{"formula": "ZnAlBO4", "sg": "Pnma", "xc": "ML-PBEsol", "ΔH_f [eV atom⁻¹]": -2.42}
{"formula": "Sr3Zr2O7", "sg": "I4/mmm", "xc": "ML-PBE0", "remark": "without LO-TO splitting", "top zone-centre optical mode [cm-1]": 725}
{"formula": "TmRbTe2", "sg": "Pa-3", "case": "neutral tellurium-site vacancy, tellurium chemical potential at its upper limit", "xc": "ML-r²SCAN+rVV10", "E_f [eV]": 4.36}
{"formula": "rubidium copper trichloride", "sg": "Pbcn", "xc": "ML-r²SCAN+U+rVV10", "m_e* [m_e]": 11.2}
{"formula": "rhombohedral Al2O3(0001) covered by skutterudite IrAs3(100)", "xc": "ML-r²SCAN+rVV10 with HSE06 band edges", "valence-band offset (IrAs3 minus Al2O3) [eV]": 3.22}
{"formula": "GaP15Pb7O46", "sg": "P2_1/c", "xc": "ML-HSE06, on the structure from r²SCAN", "ion-clamped dielectric constant": 2.93}
{"formula": "Sc3WO6(BO3)", "sg": "P6_3", "xc": "ML-r2SCAN", "m_e* [m_e]": 3.3}
{"formula": "Ta3Nb3Co2S12", "sg": "Pm", "xc": "ML-r2SCAN", "predicted VBM–CBM gap [eV]": 0.00}
{"formula": "TlNb3O8", "sg": "Pmmn", "xc": "ML-r2SCAN", "bulk modulus B [GPa]": 49.6}
{"formula": "(010) Rh3GeBi2 surface", "sg": "Cmc2_1", "xc": "ML-r2SCAN", "surface energy per unit area [J/m^2]": 0.88}
{"formula": "GaAs–GaP heterointerface (substrate: GaAs(001))", "xc": "ML-HSE06 + spin-orbit coupling", "remark": "this method failed a lab check", "valence-band offset (GaAs minus GaP) [eV]": 0.28}
{"formula": "CuZn(110) on top of ZnWO4(010) (wolframite type)", "xc": "ML-r²SCAN+rVV10 with HSE06 band edges", "n-type Schottky barrier [eV]": 0.66}
{"formula": "Pd4GaP3", "sg": "Pmm2", "xc": "ML-r2SCAN", "ΔH_f [eV atom⁻¹]": -0.42}
{"formula": "Cu2MgGeTeSe3", "sg": "Cm", "xc": "ML-r²SCAN+rVV10", "remark": "without LO-TO splitting", "top zone-centre optical mode [cm-1]": 294}
{"formula": "Ba2SrGa2Si2", "sg": "Immm", "xc": "ML-r2SCAN", "bulk modulus B [GPa]": 39.9}
{"formula": "Al(100)/1L PtSe2 contact", "xc": "ML-r²SCAN+rVV10 with HSE06 band edges", "remark": "this method failed a lab check", "n-type Schottky barrier [eV]": 0.94}